Estimates for ideal, clean interfaces

At the ML-estimated r²SCAN+rVV10 level, an Ag (111) (Fm-3m)/NiMnSb (110) (F-43m) junction shows a work of separation per unit area of 1.89 J m⁻².
According to ML-estimated r²SCAN+rVV10, Fm-3m Pb(100) on 4H SiC(11-20) (remark: this method failed a lab check: work of separation) has a work of separation per unit area of 1.29 J m⁻².
At the ML-estimated r²SCAN+rVV10 level, I4/m Ti4O5(001) on P21/c HfO2(11-1) (remark: this method failed a lab check: work of separation) shows a work of separation per unit area of 1.95 J m⁻².
At the ML-estimated r²SCAN+rVV10 level, a PrCd (100) (Pm-3m)/ZnS (100) (F-43m) junction (remark: this method failed a lab check: work of separation) shows a work of separation per unit area of 2.68 J m⁻².
At the ML-estimated r²SCAN+rVV10 level, a ZrIr3 (100) (Pm-3m)/HfGeO4 (001) (I41/a) junction (remark: this method failed a lab check: work of separation) shows a work of separation per unit area of 2.04 J m⁻².
According to ML-estimated r²SCAN+rVV10, a NbAs2 (20-1) (C2/m)/InGaP2 (100) (P-4m2) [zincblende (110)] junction (remark: this method failed a lab check: work of separation) has a work of separation per unit area of 1.08 J m⁻².
According to ML-estimated r²SCAN+rVV10, a NbAu2 (11-20) (P6/mmm)/MgBr2 (0001) (P-3m1) junction (remark: this method failed a lab check: work of separation) has a work of separation per unit area of 0.4 J m⁻².
At the ML-estimated r²SCAN+rVV10 level, a Rh (100) (Fm-3m)/SrNb2O6 (101) (P21/c) junction (remark: this method failed a lab check: work of separation) shows a work of separation per unit area of 1.53 J m⁻².